orthorhombic YNi₂Al₁₀ (Cmcm)
functional: ML-r2SCAN meta-GGA
width of hyperbolic range: 0.000 eV

monoclinic Ta₄Zn₂InCo₉ (C2/m)
functional: ML-r2SCAN meta-GGA
states at Fermi level with spin-orbit coupling: 0.331 per eV per atom

orthorhombic La₄Al₁₅In₅Ag₂₄ (Cmmm)
functional: ML-r2SCAN meta-GGA
unscreened plasma energy of free electrons: 4.31 eV

Sr3La (Pmmm)
functional: ML-r2SCAN meta-GGA
resistivity times mean free path along best axis: 34.2 ×10⁻¹⁶ Ω m²

triclinic RaNiB₂O₅ (P1)
functional: ML-r2SCAN+U
gap slope with pressure: 12 meV/GPa

monoclinic CsTlGa₂Te₃ (C2/m)
functional: ML-DD-r2SCANH with spin-orbit coupling
excess of the least direct gap over the band gap by DD-r2SCANH: 0.079 eV

orthorhombic CoMnO₂ (Pna2₁)
functional: ML-r2SCAN+U and HSE06
largest shear thickness coupling k2: 13.4 %

rhombohedral La₆Y₂Al₁₀Ga₂Ni₃ (R3̄m)
functional: ML-r2SCAN meta-GGA
resistivity times mean free path along worst axis: 31.2 ×10⁻¹⁶ Ω m²